Estimates for ideal, clean interfaces

| compound | method | remark | work of separation W_sep [J m⁻²] |
|---|---|---|---|
| I4/mcm V5Si3(101) on P63/mmc Zn(0001) | estimated r2SCAN+rVV10 | - | 2.8 |
| P-31m Ta2N(0001)/Fd-3m YIr2(111) interface | estimated r2SCAN+rVV10 | - | 4.7 |
| I4/mmm In(101)/Fm-3m K2SiF6(111) interface | estimated r2SCAN+rVV10 | this method failed a lab check: work of separation | 0.2 |
| I4/mcm TiSb2(112)/Fd-3m LaPt2(111) interface | estimated r2SCAN+rVV10 | - | 2.7 |
| P-3m1 Ta2C(0001)/I-42d AgAlTe2(103) interface | estimated r2SCAN+rVV10 | this method failed a lab check: work of separation | 2.4 |
| P4/mmm K2PdCl4(100)/Pnma BaH2(001) interface | estimated r2SCAN+rVV10 | - | 0.5 |
| P63/mmc Ta2AlC(0001)/F-43m BN(111)B interface | estimated r2SCAN+rVV10 | this method failed a lab check: work of separation | 3.4 |
| R-3m PtTe(0001) on P4/mmm TaRu(110) | estimated r2SCAN+rVV10 | - | 2.3 |